# A fitted model's guesses (not first-principles results)

| formula | functional | remark | n-type Schottky barrier [eV] |
|---|---|---|---|
| tetragonal Hf2Si(101) on rhombohedral Ba3As2O8(0001) | ML-r²SCAN+rVV10 with HSE06 band edges | this method failed a lab check | 0.79 |